* ScPd2Cr (Fm-3m), Cr and Sc on each other's sites, charge: 0: ML-r2SCAN meta-GGA energy cost of swapping two nearby atoms 0.50 eV
* Cu (Pm-3n), dilute Sb solute: ML-r2SCAN meta-GGA ΔH_sol (elemental solute reference) 0.72 eV
* K6MgSiGe2S10 (P63mc): ML-HSE06 hybrid DFT estimated band gap Eg 3.42 eV
* rhombohedral Li7 O6 Pu1 (R3, No. 146), neutral missing O atom (v_O), at the O-rich extreme: ML-r2SCAN+U ΔEf 4.95 eV
* amorphous SiO2/HfO2 gate stack with 75% Sc–25% Ca oxide dipole layer: ML-r2SCAN meta-GGA (remark: a learned potential made the glass; this method failed a lab check; the HfO2 is largely crystalline) Vt shift -0.334 V
* monoclinic B2 H2 Mn1 O5 (P2_1/c, No. 14): ML-r2SCAN+rVV10 estimated band gap Eg 3.33 eV
* tetragonal Ba1 Cu1 F1 S1 (P4/nmm, No. 129), Sc dopant on a Cu site (Sc_Cu): ML-r2SCAN with HSE06 band edges (remark: further charges may be stable) (+/0) donor level above the valence band 1.89 eV
* boron carbide (010) (Cm) covered by titanium diselenide (0001) (P-3m1): ML-r2SCAN+rVV10 (remark: this method failed a lab check) W_sep 1.22 J m-2
* bismuth oxysulfide (110) (Pnnm) covered by barium stannate (100) (Pm-3m): ML-r2SCAN+rVV10 with HSE06 band edges valence band offset of BaSnO3 with respect to Bi2O2S -1.36 eV
* monoclinic Cu3 S2 Sb1 (C2/m, No. 12), neutral missing Cu atom (v_Cu), at the Cu-rich extreme: ML-r2SCAN meta-GGA ΔEf 0.10 eV
* orthorhombic Ca2 Ge1 Te4(100) (Pnma, No. 62): ML-r2SCAN meta-GGA VBM depth below vacuum 5.49 eV
* triclinic Cr2 Mn1 O24 Ti3 V6 (P1, No. 1): ML-r2SCAN+U hole effective mass 11.4 m₀
* amorphous 37.8La2O3·30.3Al2O3·31.9SiO2: ML-r2SCAN meta-GGA (remark: a learned potential made the glass) energy of formation per atom -3.39 eV per atom
* PrNi3Ge2 (P6/mmm), (11-24) surface: ML-RPBE OH adsorption energy (RPBE) -0.89 eV
* triclinic Al2 Ge3 Ru3 (P-1, No. 2), O dopant on a Ge site (O_Ge), in the growth regime where the defect forms most readily: ML-r2SCAN with HSE06 band edges (remark: further charges may be stable) defect formation energy at mid-gap 3.13 eV
* ML palladium diselenide contacted by graphite: ML-r2SCAN+rVV10 unrelaxed work of separation W_sep 0.33 J m-2
* amorphous (PbO)0.75(CaO)0.18(BaO)0.07: ML-r2SCAN+rVV10 (remark: a learned potential made the glass) ΔE_form -1.62 eV per atom
* amorphous Sn56As26Te18: ML-r2SCAN+rVV10 (remark: a learned potential made the glass) ΔE_form 0.01 eV per atom
* tetragonal N2 Ti1 Zr1 (P4/mmm, No. 123), Ti–Zr antisite pair, charge: 0: ML-r2SCAN meta-GGA energy cost of swapping two nearby atoms -0.38 eV
* La0.5Bi0.5InO3/CaSnO3 on PbSnO3(001): an ML model of a dielectric-dependent hybrid + spin-orbit coupling (remark: this method failed a lab check) valence band offset of La0.5Bi0.5InO3 with respect to CaSnO3 1.37 eV
* hexagonal F1 Rb1 (P6_3/mmc, No. 194): ML-r2SCAN meta-GGA formation energy -2.86 eV per atom
* orthorhombic Ca1 F1 H2 N1 (Pna2_1, No. 33): ML-r2SCAN meta-GGA total (electronic + ionic) dielectric constant 7.1
* Ba(110) on TaN(10−11) (ε-TaN structure): ML-r2SCAN+rVV10 (remark: this method failed a lab check) W_sep 1.88 J m-2
* rhombohedral Mg3 S1(0001) (R-3c, No. 167): an ML model of the study of adsorption in HSE06 (starting from r2SCAN's structures) HSE06 ΔE_ads(H) -0.36 eV
* tetragonal Ga2 In1 Os1(100) (P-42_1m, No. 113), from the bulk band edges: ML-r2SCAN+rVV10 VBM depth below vacuum 4.63 eV
* MgAu2F8 (P21/c), S on F's site: ML-r2SCAN with HSE06 band edges (remark: further charges may be stable) (+/0) donor level above the valence band 1.70 eV
* orthorhombic C1 Na1 O5 Te1 (Pbca, No. 61), neutral missing Na atom (v_Na), at the Na-rich extreme: ML-r2SCAN meta-GGA ΔEf 5.04 eV
* orthorhombic N6 Sr1 (Fddd, No. 70): ML-r2SCAN meta-GGA Tr(κL)/3 of the isotopically pure material at 300 K (BTE, r2SCAN functional) 1.63 W/mK
* amorphous Zr0.38La0.25Al0.19Hf0.18O0.58N0.8: ML-r2SCAN meta-GGA (remark: a learned potential made the glass) dielectric constant κ (static) 24.5
* fcc Pt, Se at infinite dilution: ML-r2SCAN meta-GGA ΔH_sol (elemental solute reference) 1.38 eV
* amorphous 63.6B2O3·14.5Y2O3·18.2WO3·3.6Lu2O3: ML-r2SCAN+rVV10 (remark: a learned potential made the glass) density ρ 3.71 g/cm^3
* Nb3Si2(111) (P4/mbm) covered by diplatinum silicide (101) (I4/mmm): ML-r2SCAN+rVV10 (remark: this method failed a lab check) W_sep 3.56 J m-2